Surrogate-model predictions

Compound  Functional  Remark  Work of separation W_sep [J/m^2]
Y(0001)/MgF₂(110) interface  ML-r²SCAN+rVV10  this method failed a lab check: a work of adhesion's change between two substrates  0.96
monoclinic NbAs₂(20-1)/orthorhombic AuSn₄(010) interface  ML-r²SCAN+rVV10  -  1.04
Cu₃Au(111)/SrF₂(111) interface  ML-r²SCAN+rVV10  this method failed a lab check: a work of adhesion's change between two substrates  0.48
β-Ba₂TiO₄(010)/zircon-type YVO₄(110) interface  ML-r²SCAN+rVV10  -  1.21
tetragonal TaAs(103)/orthorhombic Ag₂BaSnS₄(010) interface  ML-r²SCAN+rVV10  this method failed a lab check: work of separation  0.79
P63/mmc Nd(0001) on Cmcm ZrSi2(010)  ML-r²SCAN+rVV10  -  3.29
Pnma Co2Si(100) on P63/mmc Ho(10-10)  ML-r²SCAN+rVV10  -  4.29
R-3c Zr3O(10-11) on Cmc21 Ca3Ti2O7(100)  ML-r²SCAN+rVV10  this method failed a lab check: work of separation  1.59
tetragonal Hf₂Si(001)/rutile IrO₂(100) interface  ML-r²SCAN+rVV10  -  5.93
Pm-3m Ni3Si(110) on Immm K2PtS2(011)  ML-r²SCAN+rVV10  this method failed a lab check: work of separation  1.57
P63/mcm Zr5Al3C(0001) on Pm-3m HoRh(111)  ML-r²SCAN+rVV10  -  3.95
hexagonal Dy(10-11)/hcp Tl(10-11) interface  ML-r²SCAN+rVV10  -  1.95